Machine-learning estimates for real and hypothetical materials:

When the (11-20) surface of Cr2SiSn2Se8 in P3m1 is calculated with ML-r2SCAN+rVV10, the surface energy σ is 0.62 J/m2. We ran ML-r2SCAN meta-GGA on the Sc6CrW12(10-11) surface in R-3 and found that its surface energy σ is 2.55 J/m2. We ran ML-r2SCAN meta-GGA on the (30-1) surface of CrGa2C2 in C2 and found that its surface energy σ is 1.15 J/m2. We ran ML-r2SCAN meta-GGA on the (101) surface of V5NiAu in P4/mmm and found that its surface energy σ is 2.30 J/m2. We ran ML-r2SCAN meta-GGA on the (010) surface of Ag2CdSiSe4 in Pc and found that its surface energy σ is 0.22 J/m2. We ran ML-r2SCAN+rVV10 on the (021) surface of ScPtSi2 in Cmcm and found that its surface energy σ is 1.53 J/m2. We ran ML-r2SCAN meta-GGA on the CdBeO2(010) surface in Pna21 and found that its surface energy σ is 1.09 J/m2. When the (10-14) surface of CaIr3Ge7 in R-3c is calculated with ML-r2SCAN meta-GGA, the surface energy σ is 1.19 J/m2. When the ZrNb10TcGe4C5(20-1) surface in C2/m is calculated with ML-r2SCAN meta-GGA, the surface energy σ is 2.02 J/m2. When the Y3MgZn2(001) surface in P4/mmm is calculated with ML-r2SCAN meta-GGA, the surface energy σ is 1.11 J/m2. When the (101) surface of CePF7 in P1 is calculated with ML-r2SCAN+rVV10, the surface energy σ is 0.24 J/m2. When the (001) surface of Pd2Cu8IrAu13 in Cmm2 is calculated with ML-r2SCAN meta-GGA, the surface energy σ is 1.04 J/m2. We ran ML-r2SCAN meta-GGA on the Zr7S(0001) surface in P63/mmc and found that its surface energy σ is 1.58 J/m2. When the (010) surface of CoNiP2 in Pmc21 is calculated with ML-r2SCAN+rVV10, the surface energy σ is 1.47 J/m2. When the SmFe2Si2(001) surface in Pnma is calculated with ML-r2SCAN meta-GGA, the surface energy σ is 1.75 J/m2. When the SrSmCoO4(101) surface in I4mm is calculated with ML-r2SCAN meta-GGA, the surface energy σ is 1.66 J/m2. When the K2TiSi4SnP2O17(11-20) surface in R3m is calculated with ML-r2SCAN+rVV10, the surface energy σ is 1.10 J/m2. We ran ML-r2SCAN meta-GGA on the Nb2V5SbOs4Ru8(101) surface in P1 and found that its surface energy σ is 2.62 J/m2. We ran ML-r2SCAN+U on the CoCd3F8(11-1) surface in P1 and found that its surface energy σ is 0.55 J/m2. We ran ML-r2SCAN meta-GGA on the La2Pt7Ga12(21-30) surface in P-6 and found that its surface energy σ is 1.21 J/m2. When the Zn13Sc3(311) surface in Fm-3 is calculated with ML-r2SCAN meta-GGA, the surface energy σ is 1.31 J/m2. When the (110) surface of Sc4TiMo3O12 in Cmmm is calculated with ML-r2SCAN meta-GGA, the surface energy σ is 1.47 J/m2. We ran ML-DFT (PBEsol) on the CoSi(111) surface in P213 and found that its surface energy σ is 2.54 J/m2. We ran ML-r2SCAN meta-GGA on the CsZnVO4·H2O(001) surface in P1 and found that its surface energy σ is 0.27 J/m2. We ran ML-r2SCAN meta-GGA on the Li2BeSiS4(101) surface in I-42m and found that its surface energy σ is 0.54 J/m2. When the (010) surface of CaSO4 in Pmn21 is calculated with ML-r2SCAN meta-GGA, the surface energy σ is 0.43 J/m2. When the SrSn2O5(001) surface in Cmcm is calculated with ML-r2SCAN meta-GGA, the surface energy σ is 1.00 J/m2. When the HgZn4Te3Se2(1-32) surface in P1 is calculated with ML-r2SCAN+rVV10, the surface energy σ is 0.41 J/m2. We ran ML-r2SCAN+rVV10 on the La2C(01-13) surface in P-3m1 and found that its surface energy σ is 0.72 J/m2. We ran ML-r2SCAN meta-GGA on the Ca2Fe6In(201) surface in C2/m and found that its surface energy σ is 1.22 J/m2. When the Th4SbTe7(20-1) surface in C2/m is calculated with ML-r2SCAN+rVV10, the surface energy σ is 0.40 J/m2. We ran ML-r2SCAN meta-GGA on the Sc2ZrAuN(111) surface in P4/mmm and found that its surface energy σ is 1.94 J/m2.